# Output of a DFT surrogate for materials that may not exist (not simulated directly)

Crystal & Space group & Method & Remark & Highest optical phonon frequency at Γ [cm⁻¹] \\
\hline
RbFeO$_2$ (rubidium ferrite) & R$\bar{3}$m & ML-r²SCAN+U & without LO-TO splitting & 586 \\
Li6Sn4S5 & P21/c & ML-r²SCAN+rVV10 & without LO-TO splitting & 446 \\
Ba6Ca2PuGePO14 & R-3m & ML-r²SCAN+U & without LO-TO splitting & 822 \\
SrSe & Pm-3m & ML-r²SCAN+rVV10 & without LO-TO splitting & 105 \\
SnAu$_2$BaSe$_4$ & I222 & ML-r²SCAN+rVV10 & without LO-TO splitting & 237 \\
Ta$_2$B$_2$TeSeO$_{12}$ & P31c & ML-r²SCAN+rVV10 & without LO-TO splitting & 1233 \\
N$_4$Au$_8$Li$_2$O$_8$ & P1 & ML-r²SCAN+rVV10 & without LO-TO splitting & 1425 \\
Si$_2$CO$_2$ & C2/m & ML-DFT-r2SCAN & without LO-TO splitting & 1132 \\
Hg$_2$CaO$_2$ & P1 & ML-DFT-r2SCAN & without LO-TO splitting & 554 \\
Sn$_7$Tb$_2$Ge$_{16}$O$_{49}$ & Cmcm & ML-DFT-r2SCAN & without LO-TO splitting & 859 \\
FeV$_3$O$_8$ & Cmcm & ML-r²SCAN+U & without LO-TO splitting & 938 \\
W$_4$Ta$_2$Ho$_4$TlCsO$_{24}$ & P2 & ML-PBE0 & without LO-TO splitting & 962 \\
K2Rb3B4SF21 & Pm & ML-DFT-r2SCAN & without LO-TO splitting & 1201 \\
NbTaLa$_2$Rb$_2$O$_9$ & I4$_1$/a & ML-DFT-r2SCAN & without LO-TO splitting & 864 \\
AlNiAgF$_6$ & P$\bar{3}$1c & ML-r²SCAN+U & without LO-TO splitting & 618 \\
Ag$_4$SbAs$_3$Se$_{12}$ & P2$_1$ & ML-r²SCAN+rVV10 & without LO-TO splitting & 286 \\
PbPd$_2$Zr$_3$F$_{18}$ & P$\bar{1}$ & ML-r²SCAN+U & without LO-TO splitting & 641 \\
PdMg$_3$Ca$_3$O$_8$ & R$\bar{3}$m & ML-r²SCAN+U & without LO-TO splitting & 570 \\
Rb$_2$HAsO$_4$·2H$_2$O & P2$_1$/c & ML-DFT-r2SCAN & without LO-TO splitting & 3453 \\
Cr$_2$URb$_5$F$_{15}$ & P$\bar{3}$m1 & ML-r²SCAN+U & without LO-TO splitting & 600 \\
Lu$_2$MnSe$_4$ & C2/m & ML-r²SCAN+rVV10 & without LO-TO splitting & 223 \\
Na6Hf2O7 & C2/c & ML-DFT-r2SCAN & without LO-TO splitting & 692 \\
C$_{14}$H$_{28}$N$_2$O$_8$ & C222 & ML-r²SCAN+U & without LO-TO splitting & 3381 \\
Y$_5$Na$_7$S$_2$ & Immm & ML-DFT-r2SCAN & without LO-TO splitting & 307 \\
AlInSrO$_4$ & Pnma & ML-DFT-r2SCAN & without LO-TO splitting & 796 \\
AgCdSr$_3$Na$_3$F$_{24}$ & P$\bar{1}$ & ML-DFT-r2SCAN & without LO-TO splitting & 645 \\
ZnInTiF6 & R-3 & ML-r²SCAN+U & without LO-TO splitting & 523 \\
Sc$_3$Cs$_2$As$_9$Se$_{19}$ & P2$_1$/c & ML-DFT-r2SCAN & without LO-TO splitting & 304 \\
GaRbS$_2$ & R3 & ML-DFT-r2SCAN & without LO-TO splitting & 398 \\
Hf$_2$PbBaGe$_3$O$_{12}$ & P2$_1$2$_1$2$_1$ & ML-DFT-r2SCAN & without LO-TO splitting & 908 \\
KNCTe & Pna2$_1$ & ML-DFT-r2SCAN & without LO-TO splitting & 2329 \\
MnMg$_4$Ca$_4$Ge$_3$O$_{16}$ & P$\bar{1}$ & ML-r²SCAN+U & without LO-TO splitting & 790 \\